Estimates, from a fitted model

For each compound: ML-estimated Debye characteristic temperature [K]; ML-estimated bulk modulus [GPa]; ML-estimated melting temperature [kelvin]
Fe4Sb9Sn3Y 290 87 1100
Ir2Sn2Ta [Cc] 220 177 1700
Au3La4Sn20 190 62 970
Fe0.13Ni0.87 460 187 1600
Ni2Sn2Zr 290 127 1500
Ba0.25K0.75SbO3 470 110 1600
AgPd5 270 171 1600
Te2Tl 130 23.9 660
Al8CaCu4 490 102 1200
B13Ba 1000 185 2500
Co2O2Sb 350 132 1400
LiNi2Ge 350 138 1400
Dy8Sb5Si3 270 74 2100
ScTl3S3 160 27.4 990
Ca0.27Eu0.81Ge 230 48.9 1400
Y2Ge8Pt 300 94 1200
EuMg2Pt 210 53 1300
C2Pd2Pr 310 141 1700
AlGe2Zr5 350 116 2100
BaRhSb2Se [I4/mmm] 210 58 1400
NbRh2Si2 400 223 2100
Re0.83Mo0.17 360 347 2900
GdNi2P2 370 132 1900
ScCu5 340 123 1300
O5Sc5Si [C2/m] 620 140 2200
RhO3 (rhodium trioxide) 450 100 920
HfMgNb 260 90 1600
HfCr2PH6NO5 430 65 1100
RuSb3 270 103 1300
Eu3Ni4Ge4 240 76 1400
IrRe2GeC 290 287 1900
In2Sb [P63/mmc] 130 43.3 490